Estimated by a model fitted to DFT

Task: estimate the surrogate r2SCAN+rVV10 result for Zr(0001) on Mo-ended SrMoO3(001) (cubic perovskite structure) (remark: this method has passed no lab check, and failed one on pairs that react).
Answer: work of interfacial separation per unit area 3.7 J m⁻²